Machine-learning estimates, not calculations

When Fe on Ga's site next to interstitial Ga in hexagonal GaN is calculated with surrogate HSE06 (remark: shallow levels aren't counted), the +2/0 level below the conduction band minimum is 0.58 eV. We ran ML-predicted HSE06 on a vacancy on the Hf site beside Ga in place of one O atom in hafnon, HfSiO4 (remark: shallow levels aren't counted) and found that its distance of the -3/-4 level below the conduction band is 1.87 eV. When a H_i interstitial beside F replacing a N atom in BN (F-43m) is calculated with ML-estimated HSE06 (remark: shallow levels aren't counted), the +1/0 transition level relative to the CBM (downward) is 1.12 eV. We ran estimated HSE06 on a nearest-neighbor pair of substitutional Mo on the Ge sublattice and a Mg atom occupying a Ge site in α-quartz GeO2 (P3121) (remark: shallow levels aren't counted) and found that its depth of the +2/+1 level below the CBM is 4.23 eV.